These calculated values have been blurred a little, so none is exact

Q: What does approximate DFT-HSE06 give for the Ba(Hf)–Cu(i) complex in monoclinic hafnia in P21/c, #14 (remark: the host may rearrange around Ba_Hf(0))?
A: The binding energy for (Ba(Hf)-Cu(i))^{+2} from Ba(Hf)^{0} + Cu(i)^{+2} (isolated defects minus complex) is 0.55 eV.

Q: What does approximate DFT-HSE06 give for the Fe(Ga)–S(O) complex in β-gallium(III) oxide?
A: The binding energy for (Fe(Ga)-S(O))^{+2} from Fe(Ga)^{0} + S(O)^{+2} (isolated defects minus complex) is 0.21 eV.